Estimated by a model fitted to DFT

surrogate r2SCAN+rVV10 run on Pm-3m KMgF3(100) on Fm-3m PbSe(100) finished: separation work = 0.36 J m-2
surrogate r2SCAN+rVV10 run on rhombohedral SrSn2As2 (0001) grown on cubic V3Si (110) finished: separation work = 2.6 J m-2
surrogate r2SCAN+rVV10 run on Ni(111) on KCl(001) (rock salt structure) (remark: this method failed a lab check: a work of adhesion's change between two substrates) finished: ideal work of separation (W_sep) = 0.45 J m-2
surrogate r2SCAN+rVV10 run on hexagonal Zr (10-10) grown on orthorhombic Ag2GeS3 (100) (remark: this method failed a lab check: work of separation) finished: separation work = 2.84 J m-2
surrogate r2SCAN+rVV10 run on WC-type MoP (0001) grown on tetragonal CdGeAs2 (110) (remark: this method failed a lab check: work of separation) finished: separation work = 3.32 J m-2
surrogate r2SCAN+rVV10 run on Ti (0001) on K-terminated KMgF3 (001) (remark: this method failed a lab check: a work of adhesion's change between two substrates) finished: ideal work of separation (W_sep) = 0.52 J m-2
surrogate r2SCAN+rVV10 run on bcc Cr (100) grown on orthorhombic Sr2Ta2O7 (010) (remark: this method failed a lab check: work of separation) finished: separation work = 1.25 J m-2
surrogate r2SCAN+rVV10 run on F-43m CdS(110) on Pna21 BiInO3(100) finished: separation work = 0.97 J m-2
surrogate r2SCAN+rVV10 run on R-3m RbTmS2(10-11) on Pm-3m KMgF3(100) finished: separation work = 0.44 J m-2
surrogate r2SCAN+rVV10 run on Fd-3m YPt2(111) on I4/mmm Gd2BiO2(001) finished: separation work = 3.01 J m-2
surrogate r2SCAN+rVV10 run on orthorhombic NiGe (001) grown on tetragonal TaO2 (101) finished: separation work = 1.62 J m-2
surrogate r2SCAN+rVV10 run on P21/c Pt5Se4(001) on Fd-3m LaRu2(110) finished: separation work = 2.76 J m-2